Estimates, from a fitted model

Each compound, then its ML-estimated atomic volume Ω [Å³ per atom]
cesium cerium chloride Cs16Ce9Cl3 64
rubidium lanthanum selenide Rb3La7Se12 31
chromium copper holmium oxide Cr2CuHo4O10 11.7
Cl5Ir2O4P 20
intermetallic TbCu4Pd 14.9
Cs2CdFeC6N6 19.2
PtCd 16.6
Y3H6C3Se3O14 12.1
Rb3VHOF7 16.8
O4C6SeCl3S 17.9
Ce6S4IN3 23
H8IrS3N3F3 11.3
Li2SrMg(NO4)2 10.9
BH4C6SeSi2Br3 16.9
calcium dysprosium platinum oxide CaDy2PtO5 13.0
Ca3In2Ge3O12 12.4